Surrogate-model predictions

- film of L12 HfIr3(110) on rhombohedral NiS(11-20): ML-estimated r2SCAN+rVV10 work of separation 3.07 J/m2